cubic TiNRhW (F-43m, #216) was studied in ML-r2SCAN, where its vibrational free energy (50 K) equals 50 meV/atom.
Within ML-r²SCAN+U, monoclinic Mg₂CoSbO₆ (P2₁/c, #14) is found to have a vibrational free energy (50 K) of 72 meV/atom.
Within ML-r2SCAN, cubic Hf₆Al₅V₁₆Si₇W (Fm-3m, #225) is found to have a vibrational free energy (50 K) of 44 meV/atom.
TiCrSb2RhO10 (P-1) was studied in ML-r²SCAN+U, where its vibrational free energy (50 K) equals 76 meV/atom.
triclinic Co₄Te₃AsRu₄S₆O₁₈ (P-1, #2) was studied in ML-r²SCAN+U, where its vibrational free energy (50 K) equals 66 meV/atom.
Within ML-r2SCAN, cubic Mn₂PtAl (Fm-3m, #225) is found to have a vibrational free energy (50 K) of 34 meV/atom.
orthorhombic iron(II) sulfide (FeS) (Cmme, #67) was studied in ML-r²SCAN+rVV10, where its vibrational free energy (50 K) equals 42 meV/atom.
cubic SiV₄S₈ (F-43m, #216) was studied in ML-r2SCAN, where its vibrational free energy (50 K) equals 50 meV/atom.
Within ML-r2SCAN, trigonal BaRhSbO₆ (P312, #149) is found to have a vibrational free energy (50 K) of 65 meV/atom.
cubic HfRh (Pm-3m, #221) was studied in ML-r2SCAN, where its vibrational free energy (50 K) equals 17 meV/atom.
Within ML-r2SCAN, tetragonal TiCo₂Si₂ (I4/mmm, #139) is found to have a vibrational free energy (50 K) of 54 meV/atom.
Al4Si9Se3N14 (Pnma) was studied in ML-r2SCAN, where its vibrational free energy (50 K) equals 99 meV/atom.
Within ML-r2SCAN, monoclinic mercurous tungstate (Hg₂WO₄) (C2/c, #15) is found to have a vibrational free energy (50 K) of 56 meV/atom.
Within ML-r2SCAN, trigonal Rb₃Ga₁₈Ge₅C₂ (P-3m1, #164) is found to have a vibrational free energy (50 K) of 32 meV/atom.
cubic K₄Rb₂InO₈ (Fm-3m, #225) was studied in ML-r2SCAN, where its vibrational free energy (50 K) equals 42 meV/atom.
monoclinic Mg₂GaSi (P2₁/m, #11) was studied in ML-r2SCAN, where its vibrational free energy (50 K) equals 36 meV/atom.
HfKSe2 (P-4m2) was studied in ML-r²SCAN+rVV10, where its vibrational free energy (50 K) equals 22 meV/atom.
trigonal Sr₄GeSb₂Pd₅ (P3m1, #156) was studied in ML-r2SCAN, where its vibrational free energy (50 K) equals 19 meV/atom.
tetragonal HfNaPO (P4/nmm, #129) was studied in ML-r2SCAN, where its vibrational free energy (50 K) equals 47 meV/atom.
monoclinic Sr₃Pt₂P₄ (C2/m, #12) was studied in ML-r²SCAN+rVV10, where its vibrational free energy (50 K) equals 33 meV/atom.
Within ML-r2SCAN, Sm2Ni(SO4)2(TeO3)2 (P-1) is found to have a vibrational free energy (50 K) of 79 meV/atom.
tetragonal Ba₂NiF₆ (I-4, #82) was studied in ML-r2SCAN, where its vibrational free energy (50 K) equals 40 meV/atom.
Within ML-r2SCAN, orthorhombic Sc₂SeO₆ (Pnnm, #58) is found to have a vibrational free energy (50 K) of 77 meV/atom.
tetragonal YLiOTe (P4/nmm, #129) was studied in ML-r2SCAN, where its vibrational free energy (50 K) equals 45 meV/atom.
orthorhombic ZrCaAlTe₂ (Cmc2₁, #36) was studied in ML-r²SCAN+rVV10, where its vibrational free energy (50 K) equals 28 meV/atom.
orthorhombic NpNi (Cmcm, #63) was studied in ML-r2SCAN, where its vibrational free energy (50 K) equals 17 meV/atom.
Fr2MnF6 (P-3) was studied in ML-r²SCAN+U, where its vibrational free energy (50 K) equals 45 meV/atom.
hexagonal In₂P₃O₉F₃ (P6₃/m, #176) was studied in ML-r2SCAN, where its vibrational free energy (50 K) equals 87 meV/atom.
cubic Ge₄Cr₂O (Fd-3m, #227) was studied in ML-r2SCAN, where its vibrational free energy (50 K) equals 37 meV/atom.
Within ML-r²SCAN+rVV10, tetragonal K₃Zr₃V₂Te₁₂ (P4/nmm, #129) is found to have a vibrational free energy (50 K) of 20 meV/atom.
orthorhombic Ca₂Ni₃Te₇O₂₆ (Cmmm, #65) was studied in ML-r2SCAN, where its vibrational free energy (50 K) equals 72 meV/atom.
Within ML-r2SCAN, BaCa3Ge2 (Pmc21) is found to have a vibrational free energy (50 K) of 22 meV/atom.